Output of a DFT surrogate

V3Ni in contact with amorphous ZrO2, with 2 interfacial O atoms per nm² by ML-r2SCAN (remark: a learned potential made the glass) -> unrelaxed W_ad 3.62 J/m2
crystalline ZrN in contact with amorphous SiO2 by ML-r2SCAN (remark: a learned potential made the glass) -> unrelaxed W_ad 1.42 J/m2
Ni3Au in contact with amorphous HfO2 by ML-r2SCAN (remark: a learned potential made the glass) -> unrelaxed W_ad 1.30 J/m2
Cd3Mo in contact with amorphous Al2O3 by ML-r2SCAN (remark: a learned potential made the glass) -> unrelaxed W_ad 0.59 J/m2
crystalline CrNb on amorphous Al2O3 by ML-r2SCAN (remark: a learned potential made the glass) -> unrelaxed W_ad 3.16 J/m2
AgIr in contact with amorphous HfO2, with 4.5 interfacial O atoms per nm² by ML-r2SCAN (remark: a learned potential made the glass) -> unrelaxed W_ad 2.40 J/m2
Rh3Cd in contact with amorphous HfO2 by ML-r2SCAN (remark: a learned potential made the glass) -> unrelaxed W_ad 1.26 J/m2
crystalline NbC in contact with amorphous HfSiO4, with 2 interfacial O atoms per nm² by ML-r2SCAN (remark: a learned potential made the glass) -> unrelaxed W_ad 1.99 J/m2
crystalline IrNi in contact with amorphous HfSiO4 by ML-r2SCAN (remark: a learned potential made the glass) -> unrelaxed W_ad 0.88 J/m2
crystalline MoLuN2 in contact with amorphous HfO2 by ML-r2SCAN (remark: a learned potential made the glass) -> unrelaxed W_ad 2.50 J/m2
Cr3Y in contact with amorphous Al2O3 by ML-r2SCAN (remark: a learned potential made the glass) -> unrelaxed W_ad 3.09 J/m2
crystalline V3MoC4 in contact with amorphous ZrO2, with 7 interfacial O atoms per nm² by ML-r2SCAN (remark: a learned potential made the glass) -> unrelaxed W_ad 3.11 J/m2
Os3Al on amorphous SiO2 by ML-r2SCAN (remark: a learned potential made the glass) -> unrelaxed W_ad 1.02 J/m2
TaPb in contact with amorphous SiO2 by ML-r2SCAN (remark: a learned potential made the glass) -> unrelaxed W_ad 0.07 J/m2
largely disordered Al3Zr on amorphous ZrO2 with 7 O/nm² between them by ML-r2SCAN (remark: a learned potential made the glass) -> unrelaxed W_ad 3.21 J/m2
crystalline Cr3Au on amorphous Al2O3 by ML-r2SCAN (remark: a learned potential made the glass) -> unrelaxed W_ad 1.97 J/m2